1. Ag2RaGeO4 (I222, no. 23), As replacing Ge, in the growth that favours it most: ML-r2SCAN with HSE06 band edges (remark: further charges may be stable) midgap formation energy 0.5 eV
2. amorphous magnesium silicon oxide (Mg0.71Si0.29O1.29): ML-r2SCAN with HSE06's shift (remark: a learned potential made the glass; this method failed a lab check) estimated band gap energy by the Tauc method 5.2 eV